Estimated by a model fitted to DFT

ML-r2SCAN+rVV10 run on P42/mnm RuO2(110) on F-43m ScPtSb(110) (remark: this method failed a lab check: work of separation) finished: work of separation = 2.83 J m⁻²
ML-r2SCAN+rVV10 run on Pm-3m SrTl(111) on P-6m2 niobium nitride (10-10) finished: work of separation = 1.52 J m⁻²
ML-r2SCAN+rVV10 run on Fm-3m lead selenide (100) on R-3m RbNdS₂(10-14) finished: work of separation = 0.68 J m⁻²
ML-r2SCAN+rVV10 run on Fm-3m scandium monosulfide (100) on R-3m KLaO₂(0001) (remark: this method failed a lab check: work of separation) finished: work of separation = 0.23 J m⁻²
ML-r2SCAN+rVV10 run on Fd-3m MgCu2(111) on Fm-3m Ir(111) finished: work of separation = 4.15 J m⁻²
ML-r2SCAN+rVV10 run on R-3m KYS2(0001) on Pnnm Bi2O2S(021) finished: work of separation = 0.69 J m⁻²
ML-r2SCAN+rVV10 run on Pnma iridium monosilicide (011) on Fm-3m holmium monosulfide (100) finished: work of separation = 1.9 J m⁻²
ML-r2SCAN+rVV10 run on Fm-3m gadolinium antimonide (100) on I222 Ag₂BaSnS₄(001) (remark: this method failed a lab check: work of separation) finished: work of separation = 0.77 J m⁻²
ML-r2SCAN+rVV10 run on P4₂/mnm molybdenum dioxide (100) on Pnma tin selenide (100) (remark: this method failed a lab check: work of separation) finished: work of separation = 0.42 J m⁻²
ML-r2SCAN+rVV10 run on Fm-3m platinum(100) on I-42d copper indium sulfide (103) (remark: this method failed a lab check: work of separation) finished: work of separation = 2.51 J m⁻²
ML-r2SCAN+rVV10 run on Fm-3m rhodium(100) on I4/mcm titanium diantimonide (110) finished: work of separation = 3.91 J m⁻²
ML-r2SCAN+rVV10 run on I4/mmm TiH2(112) on P4/nmm NdOCl(001) (remark: this method failed a lab check: work of separation) finished: work of separation = 0.46 J m⁻²
ML-r2SCAN+rVV10 run on Cmcm HfSi2(021) on Cmcm TiSi2(001) finished: work of separation = 2.21 J m⁻²
ML-r2SCAN+rVV10 run on Pm-3m MgAg(110) on C2/c ZrMo2O8(11-1) (remark: this method failed a lab check: work of separation) finished: work of separation = 1.37 J m⁻²
ML-r2SCAN+rVV10 run on F-43m ScNiBi(110) on P-43m copper tantalum sulfide (110) finished: work of separation = 1.23 J m⁻²
ML-r2SCAN+rVV10 run on Fm-3m aluminum(111) on Pmmn ruthenium diboride (001) finished: work of separation = 4.29 J m⁻²
ML-r2SCAN+rVV10 run on Fddd titanium disilicide (111) on Fdd2 Sr₃P₄(110) (remark: this method failed a lab check: work of separation) finished: work of separation = 1.08 J m⁻²
ML-r2SCAN+rVV10 run on Mg(0001) on CaMoO4(001) (scheelite structure) (remark: this method failed a lab check: a work of adhesion's change between two substrates) finished: work of separation = 0.75 J m⁻²
ML-r2SCAN+rVV10 run on nickel(001)/lanthanum aluminate (11−20) (rhombohedral perovskite type) (remark: this method failed a lab check: a work of adhesion's change between two substrates) finished: work of separation = 1.61 J m⁻²
ML-r2SCAN+rVV10 run on P63/mmc Mo2GaC(0001) on C2/c SnNb2O6(100) (remark: this method failed a lab check: work of separation) finished: work of separation = 1.45 J m⁻²
ML-r2SCAN+rVV10 run on Cmcm tantalum monoboride (010) on Pca2₁ zirconia(100) (remark: this method failed a lab check: work of separation) finished: work of separation = 2.95 J m⁻²
ML-r2SCAN+rVV10 run on Pnma zirconium monogermanide (001) on Im-3m sodium(110) finished: work of separation = 1.02 J m⁻²
ML-r2SCAN+rVV10 run on Fm-3m calcium fluoride (111) on Fm-3m mercuric fluoride (111) finished: work of separation = 1.18 J m⁻²
ML-r2SCAN+rVV10 run on Fm-3m sodium iodide (100) on I4/mmm strontium peroxide (001) finished: work of separation = 0.28 J m⁻²
ML-r2SCAN+rVV10 run on R-3 ZnPtF₆(01-12) on Pnma barium bromide (001) finished: work of separation = 0.37 J m⁻²
ML-r2SCAN+rVV10 run on Pnma Co2Si(100) on Fm-3m RbBr(110) (remark: this method failed a lab check: work of separation) finished: work of separation = 0.82 J m⁻²
ML-r2SCAN+rVV10 run on P6₃/mcm Zr₅Si₃(10-10) on Cmcm zirconium monosilicide (010) finished: work of separation = 3.46 J m⁻²
ML-r2SCAN+rVV10 run on Pnnm Zr₂Se(010) on I4₁/amd yttrium orthovanadate (100) (remark: this method failed a lab check: work of separation) finished: work of separation = 1.98 J m⁻²
ML-r2SCAN+rVV10 run on P63/mmc Ta2GaC(0001) on P63/mmc NiAs(10-11) finished: work of separation = 4.14 J m⁻²
ML-r2SCAN+rVV10 run on Pnma neodymium scandate (001) on Pnma lanthanum lutetium oxide (100) finished: work of separation = 2.77 J m⁻²
ML-r2SCAN+rVV10 run on P6₃/mmc Zr₂InN(0001) on P4/mcc tantalum tetratelluride (100) finished: work of separation = 2.22 J m⁻²
ML-r2SCAN+rVV10 run on I4/mmm WSi2(101) on Fm-3m TiN(100) finished: work of separation = 1.69 J m⁻²